Surrogate-model predictions

* As1 Ga1, fluorine-on-arsenic substitution neighboring a vanadium interstitial: ML-estimated HSE06 binding energy (positive if they attract) (F_As(0) + vanadium_i(+1) → F_As–vanadium_i(+1)) 1.1 eV